These calculated values have been blurred a little, so none is exact

approximate HSE06 gives the N_O-H_i complex in monoclinic ZrO2 (space group P21/c) an energy lowering upon pairing, N_O(+1) + H_i(+1) → N_O–H_i(+2) of 0.4 eV.
approximate HSE06 gives the first-neighbour pair formed by a single O vacancy and the C-on-O substitution in monoclinic HfO2 (space group P21/c) (remark: C_O–v_O(+6) may not be converged) a reaction energy gain for C_O(+4) + v_O(+2) → C_O–v_O(+6) of -0.7 eV.
approximate HSE06 predicts that substitutional O on the C site paired with O at a site normally held by C at nearest-neighbour distance in 4H-SiC has a binding energy (positive if they attract) (O_C(+1) + O_C(+1) → O_C–O_C(+2)) of 1.15 eV.